Estimates for ideal, clean interfaces

ML-estimated r2SCAN+rVV10 predicts that Pnma BaH2(001) on Fmmm Rb2P3(111) has a work of separation W_sep of 0.51 J/m2.
ML-estimated r2SCAN+rVV10 gives FeNi3(100) [Pm-3m]/SrGd2O4(001) [Pnma] (remark: this method failed a lab check: work of separation) a work of separation W_sep of 1.56 J/m2.
ML-estimated r2SCAN+rVV10 predicts that RbCl(110) [Fm-3m]/Si(110) [Fd-3m] has a work of separation W_sep of 0.34 J/m2.
ML-estimated r2SCAN+rVV10 predicts that LaPb3(110) [Pm-3m]/Rb2Se(111) [Fm-3m] (remark: this method failed a lab check: work of separation) has a work of separation W_sep of 0.47 J/m2.
ML-estimated r2SCAN+rVV10 gives Pd(110) [Fm-3m]/Cu2SnTe3(101) [Imm2] a work of separation W_sep of 2.61 J/m2.
ML-estimated r2SCAN+rVV10 gives ZrSi2(001) [Cmcm]/Sb(0001) [R-3m] a work of separation W_sep of 0.78 J/m2.
ML-estimated r2SCAN+rVV10 predicts that Fd-3m YRh2(110) on P2/c InTaO4(010) (remark: this method failed a lab check: work of separation) has a work of separation W_sep of 2.24 J/m2.
ML-estimated r2SCAN+rVV10 predicts that Co2MnAl(111) [Fm-3m]/Ti3O(10-10) [P-31c] has a work of separation W_sep of 4.26 J/m2.
ML-estimated r2SCAN+rVV10 gives F-43m Li2AgSb(110) on I41/amd TbAsO4(100) a work of separation W_sep of 1.06 J/m2.
ML-estimated r2SCAN+rVV10 predicts that Hf3Al3C5(0001) [P6_3/mmc]/Co2MnGe(110) [Fm-3m] has a work of separation W_sep of 3.49 J/m2.
ML-estimated r2SCAN+rVV10 gives ZrS2(0001) [P-3m1]/PbO(100) [Pbcm] a work of separation W_sep of 0.29 J/m2.
ML-estimated r2SCAN+rVV10 predicts that SrPd2(100) [Fd-3m]/SrSnO3(010) [Pnma] (remark: this method failed a lab check: work of separation) has a work of separation W_sep of 2.09 J/m2.
ML-estimated r2SCAN+rVV10 gives Ta5N6(0001) [P6_3/mcm]/BaCO3(100) [Pnma] (remark: this method failed a lab check: work of separation) a work of separation W_sep of 1.51 J/m2.
ML-estimated r2SCAN+rVV10 gives Pm-3m TaIr3(100) on C2/m TaAs2(20-1) a work of separation W_sep of 3.67 J/m2.
ML-estimated r2SCAN+rVV10 gives Fm-3m Au(110) on R-3m Bi(0001) a work of separation W_sep of 1.22 J/m2.
ML-estimated r2SCAN+rVV10 gives RuO2(100) [P4_2/mnm]/CaGe2O5(010) [P-1] (remark: this method failed a lab check: work of separation) a work of separation W_sep of 1.25 J/m2.
ML-estimated r2SCAN+rVV10 predicts that TaSe3(10-1) [P2_1/m]/Rh(111) [Fm-3m] has a work of separation W_sep of 1.23 J/m2.
ML-estimated r2SCAN+rVV10 gives Im-3m Ta(110) on R-3m CuInO2(01-12) (remark: this method failed a lab check: work of separation) a work of separation W_sep of 2.8 J/m2.
ML-estimated r2SCAN+rVV10 predicts that IrO2(100) [P4_2/mnm]/TaB(010) [Cmcm] has a work of separation W_sep of 5.79 J/m2.
ML-estimated r2SCAN+rVV10 gives GaP(110) [F-43m]/YCrO3(100) [Pnma] a work of separation W_sep of 1.62 J/m2.
ML-estimated r2SCAN+rVV10 gives YF3(010) [Pnma]/CsF(100) [Fm-3m] a work of separation W_sep of 0.25 J/m2.
ML-estimated r2SCAN+rVV10 gives SrMg(111) [Pm-3m]/Cu3Ge(100) [Pmmn] a work of separation W_sep of 1.83 J/m2.
ML-estimated r2SCAN+rVV10 predicts that Sn(110) [I4_1/amd]/GeO2(100) [P4_2/mnm] (remark: this method failed a lab check: work of separation) has a work of separation W_sep of 0.4 J/m2.
ML-estimated r2SCAN+rVV10 predicts that Cmcm YGe(111) on P-3m1 CaMg2N2(0001) (remark: this method failed a lab check: work of separation) has a work of separation W_sep of 0.99 J/m2.
ML-estimated r2SCAN+rVV10 gives Fm-3m Cu(100) on Pn-3m SiC2N4(100) (remark: this method failed a lab check: work of separation) a work of separation W_sep of 1.03 J/m2.
ML-estimated r2SCAN+rVV10 gives YMg(100) [Pm-3m]/Cu3PSe4(010) [Pmn2_1] (remark: this method failed a lab check: work of separation) a work of separation W_sep of 4.04 J/m2.
ML-estimated r2SCAN+rVV10 gives P63/mmc Ti3AlC2(0001) on R-3m KSmS2(0001) (remark: this method failed a lab check: work of separation) a work of separation W_sep of 0.37 J/m2.
ML-estimated r2SCAN+rVV10 gives TiAl(110) [P4/mmm]/NaCl(100) [Fm-3m] (remark: this method failed a lab check: work of separation) a work of separation W_sep of 0.75 J/m2.
ML-estimated r2SCAN+rVV10 predicts that Lu(0001) [P6_3/mmc]/BaNbO3(111) [Pm-3m] has a work of separation W_sep of 2.77 J/m2.
ML-estimated r2SCAN+rVV10 predicts that AgI(100) [F-43m]/RuSb2(110) [Pnnm] has a work of separation W_sep of 0.56 J/m2.
ML-estimated r2SCAN+rVV10 predicts that Ba2ZrO4(001) [I4/mmm]/BaO(100) [Fm-3m] has a work of separation W_sep of 0.52 J/m2.
ML-estimated r2SCAN+rVV10 predicts that the La(001)/Ta-ended Ta2AlC(0001) (211 MAX type) interface (remark: this method has passed no lab check, and failed one on pairs that react) has a work of separation W_sep of 2.9 J/m2.